# Values estimated by a neural network (not calculations)

Crystal & Space group & Method & Lattice contribution to the static dielectric constant \\
\hline
Bi$_2$Fe$_8$O$_{15}$ & P-1 & ML-DFT (r2SCAN) & 17.6 \\
Ga$_2$Ge$_2$O$_7$ & Fd-3m & ML-DFT (r2SCAN) & 22.7 \\
C$_8$H$_6$Br$_3$NO & Pca2$_1$ & ML-r²SCAN and r²SCAN+rVV10 & 0.95 \\
Zr$_2$Ge$_3$H$_4$PtO$_{12}$ & Cc & ML-DFT (r2SCAN) & 6.0 \\
Ni$_2$SiO$_4$ spinel & - & ML-DFT (r2SCAN) & 4.36 \\
Ca$_2$Al$_2$SiO$_7$ & P2$_1$2$_1$2$_1$ & ML-DFT (r2SCAN) & 6.2 \\
SrAg2TiO4 & I222 & ML-DFT (r2SCAN) & 9.8 \\
BaV$_{10}$O$_{17}$ & C2/c & ML-r²SCAN+U and HSE06 & 13.5 \\
Li$_5$Mg$_2$AlP$_4$ & I-42m & ML-DFT (r2SCAN) & 6.1 \\
BaAg$_2$MoS$_4$ & I222 & ML-r²SCAN and r²SCAN+rVV10 & 6.8 \\
Cs$_3$PO(NO$_3$)(O$_2$)$_2$ & Cm & ML-DFT (r2SCAN) & 3.51 \\
Na$_2$MnGeS$_4$ & Pc & ML-r²SCAN and HSE06 & 2.65 \\
RaMnV$_2$O$_8$ & C2/m & ML-r²SCAN+U and HSE06 & 8.4 \\
LuNbS4 & C2/c & ML-r²SCAN and HSE06 & 9.6 \\
La$_2$SiO$_5$ & C2/c & ML-r²SCAN and HSE06 & 11.1 \\
YCoGeO$_5$ & Pbam & ML-DFT (r2SCAN) & 7.9 \\
SnGe$_2$O$_6$ & P4$_2$/mnm & ML-r²SCAN+U and HSE06 & 8.6 \\
MgSnN$_2$ & Pna2$_1$ & ML-DFT (r2SCAN) & 3.97 \\
AgP$_3$O$_8$ & Cm & ML-DFT (r2SCAN) & 4.20 \\
Sr$_2$MnGeO$_6$ & P2$_1$/c & ML-r²SCAN+U and HSE06 & 21.6 \\
Co$_4$V$_2$O$_9$ & P-3c1 & ML-r²SCAN+U and HSE06 & 14.0 \\
Li$_2$CoSnS$_4$ & Pc & ML-r²SCAN and HSE06 & 2.41 \\
CuAlRh4Se8 & Pnma & ML-r²SCAN and HSE06 & 1.29 \\
TlFeTeO$_6$ & P312 & ML-r²SCAN+U and HSE06 & 9.2 \\